Surrogate-model predictions

With ML-predicted DFT-HSE06, we obtain for Ta interstitial migration in zinc-blende BAs (q = +3) a migration barrier of 2.57 eV. Calculations on N migration by the vacancy mechanism in SiC in P63mc (4H, on Si's site, paired with a vacancy of Si, charge 0) with ML-estimated DFT-r2SCAN yield a migration barrier of 6.22 eV.